Q: What does ML-r²SCAN+rVV10 give for germanium-tellurium-sulfur glass (7 at.% Ge, 45 at.% Te and 48 at.% S) (remark: a learned potential made the glass)?
A: The mass per unit volume is 4.21 g/cm³.

Task: estimate the ML model of a dielectric-dependent hybrid + spin-orbit coupling result for a β-AlGaO3/β-Ga1.5In0.5O3 heterostructure, pseudomorphic on β-Al0.5Ga1.5O3(−201) (remark: this method failed a lab check).
Answer: valence band lineup (β-AlGaO3 measured from β-In0.5Ga1.5O3) -0.54 eV

Q: What does ML-r²SCAN+rVV10 give for Pt2Cr2C (P6_3/mmc, no. 194)?
A: The rigidity modulus is 101 GPa.

Task: estimate the ML-r²SCAN+rVV10 result for amorphous P58Si21Al21 oxide (remark: a learned potential made the glass).
Answer: elastic modulus 58 GPa

Task: estimate the ML-r2SCAN result for an isolated Ge solute atom in hafnium metal (P6/mmm, no. 191).
Answer: solution energy E_sol (elemental solute reference) -0.61 eV

Task: estimate the ML-r²SCAN+rVV10 with HSE06 band edges result for the graphite–1L SnSe interface (remark: this method failed a lab check).
Answer: Schottky barrier Φn 1.34 eV

Task: estimate the ML-r²SCAN+rVV10 with HSE06 band edges result for Fm-3m AcH2(110) on P2/c ScTaO4(010) (remark: this method failed a lab check).
Answer: Schottky barrier Φn 0.70 eV

Q: What does ML-r2SCAN give for a neutral S vacancy in CdHgS2 (Pna21) (S-rich)?
A: The formation energy E_f is 1.73 eV.

Task: estimate the ML-r2SCAN result for CsReOF6 (P21/c).
Answer: effective hole mass 44 mₑ

Q: What does ML-r²SCAN+rVV10 with HSE06 band edges give for hexagonal NbB2(10-11) on top of tetragonal Ba4As2O(110) (remark: this method failed a lab check)?
A: The Schottky barrier Φn is 0.83 eV.

Q: What does ML-r2SCAN give for In4Na16GeTe12 (R3c, no. 161)?
A: The electronic contribution to the dielectric constant is 5.82.

Q: What does ML-r²SCAN+rVV10 with HSE06 band edges give for tetragonal V8N(100) on top of β-TeO3(10-11) (remark: this method failed a lab check)?
A: The Schottky barrier Φn is -0.28 eV.

Q: What does an ML model of a dielectric-dependent hybrid + spin-orbit coupling give for a PbTi0.5Zr0.5O3/SrZrO3 heterostructure, pseudomorphic on BiGa0.75In0.25O3(001) (remark: this method failed a lab check)?
A: The valence band lineup (PbZr0.5Ti0.5O3 measured from SrZrO3) is 1.40 eV.

Q: What does ML-r²SCAN with HSE06 band edges give for a PdH/Si(001) Schottky contact (remark: this method failed a lab check)?
A: The Schottky barrier Φn is 0.58 eV.

Q: What does ML-r²SCAN+rVV10 give for Rb3LiDy4Te8 (R-3m)?
A: The bulk modulus K is 33.0 GPa.

Task: estimate the ML-r²SCAN+rVV10 result for a-(GeO2)0.644(Y2O3)0.109(WO3)0.207(Al2O3)0.04 (remark: a learned potential made the glass).
Answer: elastic modulus 59 GPa

Q: What does ML-r2SCAN give for the PtCu2AlSr5Cl6O7 (0001) surface (R3m, no. 160)?
A: The work function is 5.44 eV.

Task: estimate the ML-HSE06 result for CsTi3O(AsO4)(As2O7)2 (Cm).
Answer: electronic contribution to the dielectric constant 3.30

Q: What does an ML model of a learned potential give for Si22.2Sc6.7Y4.9Ti1.4O64.7 glass?
A: The density (d) is 2.90 g/cm³.

Task: estimate the ML-r²SCAN with HSE06 band edges result for an arsenic-site vacancy in Co5Nb4As5 (I-4, no. 82) (at the chemical potential limit most favorable to the defect) (remark: further charges may be stable).
Answer: formation energy (EF = Eg/2) 4.03 eV

Task: estimate the ML model of a learned potential result for Si18.5Sc14.8Ta4.5O45.4N16.8 glass.
Answer: density (d) 3.86 g/cm³

Q: What does ML-r2SCAN give for GeMo2Te5 (R3m, no. 160)?
A: The predicted VBM–CBM gap is 0.31 eV.

Q: What does ML-r²SCAN+rVV10 with HSE06 band edges give for LaInO3(100) with a CuAu(101) overlayer?
A: The Schottky barrier Φn is 1.82 eV.

Q: What does ML-r2SCAN give for RuAgSnAl (C2/m)?
A: The bulk modulus K is 129 GPa.

Q: What does ML-r²SCAN+rVV10 give for PaHSI (R3m, no. 160)?
A: The formation enthalpy is -1.26 eV atom⁻¹.

Q: What does ML-HSE06 give for vanadium substituting for beryllium in Sn2ZnBeAs4 (I-4, no. 82) (remark: further charges may be stable)?
A: The (+/0) donor level above the valence band is 0.65 eV.

Q: What does ML-r²SCAN+rVV10 give for the Sn2Au2Nd (101) surface (C2/m, no. 12)?
A: The work function is 4.09 eV.

Q: What does ML-r2SCAN give for Si3Ni on amorphous ZrO2 (remark: a learned potential made the glass)?
A: The work per unit area to separate the interface without relaxation is 1.88 J/m^2.

Q: What does ML-r2SCAN give for a neutral O vacancy in CoTi2Np3O12 (Cmmm) (O-rich)?
A: The formation energy E_f is 4.28 eV.

Task: estimate the ML-r2SCAN result for NiMgF4 (I4_1md, no. 109).
Answer: effective hole mass 10.3 mₑ

Q: What does ML-r²SCAN with HSE06 band edges give for potassium substituting for barium in brownmillerite barium indium oxide (at the chemical potential limit most favorable to the defect) (remark: further charges may be stable)?
A: The formation energy (EF = Eg/2) is 0.78 eV.

Q: What does ML-r2SCAN give for In16Co7Hf6 (Fm-3m, no. 225)?
A: The formation enthalpy is -0.07 eV atom⁻¹.